Approximate values from a learned model for materials that may not exist (not calculations):

We ran ML-DFT (r2SCAN) on a neutral N vacancy in NiHfN2 (P3m1) (N-rich) and found that its formation energy E$_f$ is 1.69 eV.
We ran ML-DFT (r2SCAN) on the (20$\bar{2}$5) surface of Mg$_2$GeCu$_3$ (No. 166) and found that its workfunction is 3.98 eV.
When Ge at the H position in KCaHS (No. 160) is calculated with ML-r2SCAN+rVV10 with HSE06 band edges (remark: further charges may be stable), the (1-/0) acceptor level above the valence band is 2.36 eV.
We ran ML-DFT (r2SCAN) on a-H$_{0.38}$Si$_{0.37}$N$_{0.18}$B$_{0.07}$ (2.081 g/cm3) (remark: a learned potential made the glass) and found that its DC dielectric constant is 8.5.